Calculated results with some random noise added

zinc-blende ZnS in F-43m, #216, (V_{Zn}–Ag_{Zn}) defect complex / approximate DFT-HSE06 (remark: Ag_Zn–v_Zn(+1) can rearrange into a lower defect; the host may rearrange around Ag_Zn–v_Zn(+1); Ag_Zn–v_Zn can rearrange into a lower defect; the host may rearrange around v_Zn(+1)) / binding energy (positive if they attract) (Ag_Zn(0) + v_Zn(+1) → Ag_Zn–v_Zn(+1)) 0.83 eV
diamond cubic Si in Fd-3m, C on Si's site next to Te on Si's site / approximate DFT-HSE06 / binding energy (positive if they attract) (C_Si(0) + Te_Si(0) → C_Si–Te_Si(0)) 1.04 eV
monoclinic ZrO2 in P21/c, Hf on Zr's site next to Sc on Zr's site / approximate DFT-HSE06 / binding energy (positive if they attract) (Hf_Zr(0) + Sc_Zr(0) → Hf_Zr–Sc_Zr(0)) -0.22 eV
HfSiO4 in I41/amd, Ti on Hf's site next to a vacancy of Hf / approximate DFT-HSE06 / binding energy (positive if they attract) (between neutral defects) 1.02 eV
4H-SiC in P63mc, Mg on Si's site next to a vacancy of Si / approximate DFT-HSE06 (remark: Mg_Si–v_Si(-1) can rearrange into a lower defect; the host may rearrange around Mg_Si–v_Si(-1); Mg_Si–v_Si can rearrange into a lower defect; v_Si can rearrange into a lower defect) / binding energy (positive if they attract) (Mg_Si(-1) + v_Si(0) → Mg_Si–v_Si(-1)) 0.55 eV
cubic Y2O3 in Ia-3, #206, (Hf_{Y}–Hf_{Y}) defect complex / approximate DFT-HSE06 / binding energy (positive if they attract) (Hf_Y(-1) + Hf_Y(0) → Hf_Y–Hf_Y(-1)) 0.22 eV
m-HfO2, (Sr_{Hf}–Sn_{Hf}) defect complex / approximate DFT-HSE06 (remark: the host may rearrange around Sn_Hf–Sr_Hf(0); the host may rearrange around Sr_Hf(0)) / binding energy (positive if they attract) (between neutral defects) 0.42 eV
sinoite (Si2N2O), (V_{O}–V_{O}) defect complex / approximate DFT-HSE06 / binding energy (positive if they attract) (v_O(-1) + v_O(0) → v_O–v_O(-1)) 0.64 eV
cubic InP in F-43m, #216, (H_{i}–N_{P}) defect complex / approximate DFT-HSE06 / binding energy (positive if they attract) (N_P(0) + H_i(+1) → N_P–H_i(+1)) 1.95 eV
w-AlN, (O_{N}–C_{N}) defect complex / approximate DFT-HSE06 / binding energy (positive if they attract) (C_N(0) + O_N(+1) → C_N–O_N(+1)) 0.16 eV
beta-Ga2O3 in C2/m, Be on Ga's site next to Cl on O's site / approximate DFT-HSE06 / binding energy (positive if they attract) (Fermi level at the conduction band's bottom) 1.61 eV
HfZrO4 in Pc, #7, (W_{Hf}–La_{Zr}) defect complex, an ordered alloy / approximate DFT-HSE06 / binding energy (positive if they attract) (La_Zr(-1) + W_Hf(+1) → La_Zr–W_Hf(0)) 0.21 eV